| formula | theory | remark | ideal work of separation (W_sep) [J/m2] |
|---|---|---|---|
| film of C2/c Nb2O5(111) on R3m GeTe(11-20) | ML-r²SCAN+rVV10 | this method failed a lab check | 0.4 |
| P63/mmc Mg(0001) on P63/mmc ScAl3C3(10-14) | ML-r²SCAN+rVV10 | this method failed a lab check | 1.7 |
| I4/mcm W5Si3(101) on P4/nmm SnO(001) | ML-r²SCAN+rVV10 | this method failed a lab check | 1.4 |
| film of P6_3/mmc WS2(0001) on F-43m GaSb(110) | ML-r²SCAN+rVV10 | this method failed a lab check | 0.2 |
| P63/mmc Zr(0001) on Pm-3m Ca3PN(100), fit 4 | ML-r²SCAN+rVV10 | this method failed a lab check | 2.0 |
| C2/m TaSb2(20-1) on R-3m Bi2Se3(0001) | ML-r²SCAN+rVV10 | this method failed a lab check | 0.3 |
| film of P6_422 TaSi2(10-10) on F-43m CdS(110) | ML-r²SCAN+rVV10 | this method failed a lab check | 1.5 |
| film of I4/mcm Mo2B(101) on P6_3/mmc Ru(10-11) | ML-r²SCAN+rVV10 | this method failed a lab check | 5.8 |